Estimated by a model fitted to DFT

- Ag(111) bonded to LaScO$_{3}$(100): surrogate r2SCAN+rVV10 (remark: this method failed a lab check: a work of adhesion's change between two substrates) interfacial cleavage energy 0.84 J/m2
- Ag(001) bonded to W-terminated W$_{2}$B(001): surrogate r2SCAN+rVV10 (remark: this method has passed no lab check, and failed one on pairs that react) interfacial cleavage energy 3.3 J/m2
- Im-3m Nb(110) on Pna21 MgGeN2(100): surrogate r2SCAN+rVV10 (remark: this method failed a lab check: work of separation) work of separation (WoS) 2.98 J/m2
- P6/mmm TiB2(10-11) on I41/amd Sn(101): surrogate r2SCAN+rVV10 work of separation (WoS) 1.96 J/m2
- Pa(110) (I4/mmm) grown on LuPd(111) (Pm-3m): surrogate r2SCAN+rVV10 work of separation (WoS) 3.21 J/m2
- Ibam SiS2(010) on Fm-3m LiCl(100): surrogate r2SCAN+rVV10 work of separation (WoS) 0.16 J/m2
- TiH$_{2}$(101) (I4/mmm) grown on PaIr$_{3}$(100) (Pm-3m): surrogate r2SCAN+rVV10 work of separation (WoS) 3.49 J/m2
- CuAlSe$_{2}$(101) (I-42d) grown on Ge(110) (Fd-3m): surrogate r2SCAN+rVV10 work of separation (WoS) 1.02 J/m2
- Pnma Pd3B(001) on F-43m ZnS(110): surrogate r2SCAN+rVV10 (remark: this method failed a lab check: work of separation) work of separation (WoS) 1.3 J/m2
- Pnma Ni3B(011) on Pnma Ir2Si(001): surrogate r2SCAN+rVV10 work of separation (WoS) 4.82 J/m2
- RuO$_{2}$(100) (P4$_{2}$/mnm) grown on ZrSi$_{2}$(001) (Cmcm): surrogate r2SCAN+rVV10 work of separation (WoS) 3.65 J/m2
- In(110) (I4/mmm) grown on NbRu(111) (P4/mmm): surrogate r2SCAN+rVV10 work of separation (WoS) 3.29 J/m2
- P-6m2 NbN(10-12) on I4/mmm MoSi2(110): surrogate r2SCAN+rVV10 work of separation (WoS) 3.69 J/m2
- Co(10-11) (P6$_{3}$/mmc) grown on CsAu(110) (Pm-3m): surrogate r2SCAN+rVV10 (remark: this method failed a lab check: work of separation) work of separation (WoS) 1.29 J/m2
- CuTe(001) (Pmmn) grown on NbSb$_{2}$(10-1) (C2/m): surrogate r2SCAN+rVV10 work of separation (WoS) 0.32 J/m2
- Li(110) bonded to NiSi$_{2}$(111): surrogate r2SCAN+rVV10 (remark: this method has passed no lab check, and failed one on pairs that react) interfacial cleavage energy 2.22 J/m2
- ZnO(10-10) (P6$_{3}$mc) grown on MgSiN$_{2}$(100) (Pna2$_{1}$): surrogate r2SCAN+rVV10 work of separation (WoS) 3.6 J/m2
- Rh(001) on SrHfO3(001) (orthorhombic perovskite structure): surrogate r2SCAN+rVV10 (remark: this method failed a lab check: a work of adhesion's change between two substrates) interfacial cleavage energy 1.69 J/m2
- Cd(10-10) (P6$_{3}$/mmc) grown on Bi$_{2}$MoO$_{6}$(110) (Pca2$_{1}$): surrogate r2SCAN+rVV10 (remark: this method failed a lab check: work of separation) work of separation (WoS) 0.61 J/m2
- CaSe(100) (Fm-3m) grown on GeTe(111) (Fm-3m): surrogate r2SCAN+rVV10 work of separation (WoS) 0.4 J/m2
- Pm-3m HfRu(111) on Fm-3m Pb(111): surrogate r2SCAN+rVV10 work of separation (WoS) 2.82 J/m2
- PbTiO$_{3}$(100) (P4mm) grown on KLuS$_{2}$(10-14) (R-3m): surrogate r2SCAN+rVV10 work of separation (WoS) 1.56 J/m2
- Immm Li2PdO2(001) on Pbca PdSe2(001): surrogate r2SCAN+rVV10 work of separation (WoS) 0.43 J/m2
- La$_{2}$SiO$_{5}$(10-1) (P2$_{1}$/c) grown on Al$_{2}$Ge$_{2}$O$_{7}$(100) (C2/c): surrogate r2SCAN+rVV10 work of separation (WoS) 1.1 J/m2